Crystal, Functional, Remark, Separation work [J m⁻²]
bilayer TaCoTe3, ML-r²SCAN+rVV10, this method failed a lab check, 0.339
bilayer CoC₂N₂S₂, ML-r²SCAN+rVV10, this method failed a lab check, 0.219